Predictions of a model fitted to DFT for known or invented materials (not calculations).

When Na2AgAlP2 (Cmce) is calculated with ML-HSE, the electronic permittivity is 7.43.